ML-r2SCAN+rVV10 predicts that the 1L-MoSSe (Se side down)/RhTe2 interface has an unrelaxed work of separation W_sep of 0.32 J/m^2.

ML-r²SCAN predicts that amorphous Ta11Se46Al43 (remark: a learned potential made the glass) has a dielectric constant κ (static) of 11.5.